According to ML-r2SCAN+rVV10 with HSE06 band edges, a ruthenium aluminide (110) contact to copper indium sulfide (110) (remark: this method failed a lab check) has an electron injection barrier of -0.03 eV.
According to ML-DFT-PBEsol, the (221) surface of Ir3InN (Pm-3m) has a work function Φ of 5.03 eV.